a-BAlO3 deposited on GaSb by ML-r²SCAN with hybrid band edges (remark: a learned potential made the glass; this method failed a lab check) => CBM of BAlO3 relative to GaSb 3.39 eV
bismuth antimonide (R3m, no. 160) by ML-r²SCAN+rVV10, quasi-harmonic to first order => r²SCAN orientation-averaged coefficient of linear thermal expansion at room temperature 11.4 ppm/°C
β-AlGaO3/β-Ga2O3 on β-Al0.25Ga1.75O3(001) by an ML model of a dielectric-dependent hybrid with spin–orbit coupling (remark: this method failed a lab check) => CBM of β-Ga2O3 relative to β-AlGaO3 -0.93 eV
non-crystalline As0.32Se0.32Sb0.24S0.12 by ML-r²SCAN+D3 (remark: a learned potential made the glass) => estimated electronic band gap ignoring tail states 1.47 eV
non-crystalline Hf0.4Nb0.37Ti0.23Ox by ML-DFT (r2SCAN) (remark: a learned potential made the glass) => static dielectric constant 22.0
Mg12Zn2GaAu17 (Immm) by ML-DFT (r2SCAN) => compression modulus 98 GPa
monolayer MoS2 on Hf(10-10) by ML-r²SCAN+rVV10 => unrelaxed W_sep 3.59 J/m²
Cu3Mg2P (P4132, no. 213) by ML-DFT (r2SCAN) => E_form -0.26 eV atom⁻¹
Ir(001) on top of Li2SiO3(100) by ML-r²SCAN+rVV10 with HSE06 band edges => n-type Schottky barrier height 3.63 eV
Ag8Mg4Y2LaCa9 (R3m, no. 160) by ML-DFT (r2SCAN) => ρ(300 K) 60 μΩ·cm
K3Cd2PO6 (C2/m) by ML-DFT (r2SCAN) => effective mass of holes 3.3 mₑ
Cu(111) on top of BaF2(110) by ML-r²SCAN+rVV10 (remark: this method failed a lab check) => interfacial work of separation 0.38 J/m²
a-Si0.6Zr0.4Te2 deposited on Si by ML-r²SCAN with hybrid band edges (remark: a learned potential made the glass; this method failed a lab check) => CBM of Si0.6Zr0.4Te2 relative to Si 1.04 eV
Cd2Mg2TeSe3 (C2, no. 5) by ML-HSEsol => estimated band gap 2.33 eV
Zn2Ti (Cmcm, no. 63), Zn_i migration, path: the easiest by ML-r²SCAN on a learned potential's paths => barrier height for migration 0.03 eV
GeS(100)/SrHCl(001) by ML-r²SCAN+rVV10 (remark: this method failed a lab check) => interfacial work of separation 0.24 J/m²